Output of a DFT surrogate (not first-principles results):

Pt(111) on Ti-ended Ti5Si3(10−11) (Mn5Si3 structure) by ML-r2SCAN+rVV10 (remark: this method failed a lab check) → work of separation 5.29 J m-2
LiAlW2N4 (Pnnm) by ML-DFT-r2SCAN → direction-averaged coefficient of linear thermal expansion (CLTE) at room temperature 5.7 10⁻⁶/K
Cu2ScAlO4 (P63/mmc) by ML-DFT-r2SCAN → effective mass of holes 3.3 mₑ
Ba2 S5 Y2 (Pnma) by ML-DFT-r2SCAN → ion-clamped dielectric constant (r²SCAN) 5.19
KNb0.5Sb0.5O3/LaAl0.25Sc0.75O3 on Ba0.5Pb0.5Hf0.5Ti0.5O3(001) by an ML model of a dielectric-dependent hybrid + spin-orbit coupling (remark: this method failed a lab check) → VBO (KNb0.5Sb0.5O3 relative to LaAl0.25Sc0.75O3) -0.22 eV
Mn3Ge (Pm-3m) by ML-DFT-r2SCAN (remark: without LO-TO splitting) → highest phonon wavenumber at q = 0 (without LO–TO splitting) 267 cm^-1
P1 Zr3 (P6_3/mmc), (10-13) surface by ML-DFT-r2SCAN → work function φ 3.67 eV
O5 Pb1 Ti2 (Pmmn) by ML-DFT-r2SCAN → static relative permittivity 27.3
Ca2 Pd1 V1 (Ama2) by ML-DFT-r2SCAN → formation energy from the elements -0.20 eV per atom
Co2 La4 Rh1 (I-42d), (001) surface by ML-DFT-r2SCAN → surface energy per unit area 0.79 J m-2
amorphous silicon calcium boron yttrium oxynitride (Si0.53Ca0.23B0.16Y0.08O1.483N0.112) by ML-r2SCAN with HSE06's shift (remark: a learned potential made the glass; this method failed a lab check) → predicted E_Tauc 6.09 eV
Cu with Cr in solid solution (850 K) by ML-DFT-r2SCAN → ΔG_seg at grain boundaries -0.30 eV
B1 Li1 Mg1 O3 (P-6), 300 K by ML-DFT-r2SCAN → isotopically pure lattice thermal conductivity 13.7 W/mK
Co3 O14 P4 Pb1 (P2_1/c) by ML-r2SCAN+U → formation energy from the elements -2.18 eV per atom
N4 Si1 Sn1 Zn2 (Pmn2_1), substitutional Fe on the Sn site (FeSn) by an ML model of the study of a defect (r2SCAN, against HSE06's band edges) (remark: further charges may be stable) → defect formation energy E_f (EF at midgap, most favorable chemical potentials) 1.37 eV
1L-BiOI/NiTe2 by ML-r2SCAN+rVV10 → work of adhesion W_adh for rigid separation 0.24 J m-2